AlBiB2SbN3 (Pnnm)
functional: ML-r²SCANh
remark: without LO-TO splitting
highest zone-center phonon frequency: 1572 cm⁻¹

Mn2Cu12GePt2O22 (P212121, no. 19)
functional: ML-r²SCAN
remark: without LO-TO splitting
highest zone-center phonon frequency: 723 cm⁻¹

CuCo(SO4)2 (P21/c)
functional: ML-r²SCAN+U
remark: without LO-TO splitting
highest zone-center phonon frequency: 1264 cm⁻¹

ytterbium oxide chloride (YbOCl) (P4/nmm, no. 129)
functional: ML-PBEsol+U
remark: without LO-TO splitting
highest zone-center phonon frequency: 511 cm⁻¹